Machine-learning estimates, not calculations

## Pb(001) deposited on Li-ended γ-LiAlO2-structured LiAlO$_{2}$(101)
surrogate r2SCAN+rVV10 results
remark: this method failed a lab check: a work of adhesion's change between two substrates
ideal work of separation (W$_{sep}$): 0.3 J/m²

## Ru(0001) deposited on trigonal boria-structured B$_{2}$O$_{3}$(01$\bar{1}$1)
surrogate r2SCAN+rVV10 results
remark: this method failed a lab check: a work of adhesion's change between two substrates
ideal work of separation (W$_{sep}$): 0.6 J/m²

## In(101) on Sc-ended ScB2(11−21) (aluminium diboride structure)
surrogate r2SCAN+rVV10 results
remark: this method has passed no lab check, and failed one on pairs that react
ideal work of separation (W$_{sep}$): 1.8 J/m²

## Ag(001) deposited on MnP-structured NiGe(210)
surrogate r2SCAN+rVV10 results
remark: this method has passed no lab check, and failed one on pairs that react
ideal work of separation (W$_{sep}$): 1.9 J/m²

## P6/mmm LaGa2(0001) on Fd-3m TiW(111) [bcc (111)]
surrogate r2SCAN+rVV10 results
separation work: 3.6 J/m²

## hexagonal Co(0001) deposited on Rb$_{2}$Te(110)
surrogate r2SCAN+rVV10 results
remark: this method failed a lab check: work of separation
separation work: 0.8 J/m²

## Pm-3m Ni3Si(110) on Fm-3m Ag(110)
surrogate r2SCAN+rVV10 results
separation work: 3.1 J/m²

## Tb(0001) deposited on ZrNi$_{3}$(0001)
surrogate r2SCAN+rVV10 results
separation work: 3.5 J/m²

## Y$_{3}$Ge$_{5}$(010) deposited on Nb$_{5}$Te$_{4}$(110)
surrogate r2SCAN+rVV10 results
separation work: 1.1 J/m²

## Mo$_{3}$Te$_{4}$(01$\bar{1}$2) deposited on CaCN$_{2}$(01$\bar{1}$2)
surrogate r2SCAN+rVV10 results
remark: this method failed a lab check: work of separation
separation work: 0.4 J/m²

## Pt(110) deposited on Nb$_{5}$Te$_{4}$(110)
surrogate r2SCAN+rVV10 results
separation work: 2.5 J/m²

## Pr$_{2}$O$_{2}$Se(0001) deposited on tetragonal BaTiO$_{3}$(100)
surrogate r2SCAN+rVV10 results
separation work: 1.4 J/m²

## CaAg(010) deposited on VIr$_{3}$(111)
surrogate r2SCAN+rVV10 results
separation work: 2.7 J/m²

## LiTl(110) deposited on ScAlN$_{2}$(110) [wurtzite (10-10)]
surrogate r2SCAN+rVV10 results
remark: this method failed a lab check: work of separation
separation work: 1.7 J/m²

## Ca(001) deposited on aluminium diboride-structured MgB$_{2}$(10$\bar{1}$1)
surrogate r2SCAN+rVV10 results
remark: this method has passed no lab check, and failed one on pairs that react
ideal work of separation (W$_{sep}$): 1.7 J/m²

## HfW$_{2}$(100) deposited on Cu$_{2}$CdSiTe$_{4}$(001)
surrogate r2SCAN+rVV10 results
remark: this method failed a lab check: work of separation
separation work: 2.9 J/m²

## I4/mcm Mo2B(001) on Fm-3m Ag(110)
surrogate r2SCAN+rVV10 results
separation work: 2.7 J/m²

## I4/mmm SrO2(001) on I-42m Zr3GeO8(001)
surrogate r2SCAN+rVV10 results
separation work: 1 J/m²

## Au(111) deposited on Cs$_{2}$PbCl$_{6}$(111)
surrogate r2SCAN+rVV10 results
remark: this method failed a lab check: work of separation
separation work: 0.4 J/m²

## MgAu(110) deposited on NaInS$_{2}$(10$\bar{1}$4)
surrogate r2SCAN+rVV10 results
remark: this method failed a lab check: work of separation
separation work: 0.8 J/m²

## PrH$_{2}$(110) deposited on Cu$_{2}$SiSe$_{3}$(010)
surrogate r2SCAN+rVV10 results
remark: this method failed a lab check: work of separation
separation work: 1.7 J/m²

## FePt(101) deposited on BaMg$_{2}$Sb$_{2}$(10$\bar{1}$1)
surrogate r2SCAN+rVV10 results
remark: this method failed a lab check: work of separation
separation work: 1.5 J/m²

## P63/mmc Zr2InN(0001) on R-3m MgB9N(0001)
surrogate r2SCAN+rVV10 results
remark: this method failed a lab check: work of separation
separation work: 3.5 J/m²

## Im-3m Ta(100) on P4/mmm CuAu(001)
surrogate r2SCAN+rVV10 results
separation work: 4.3 J/m²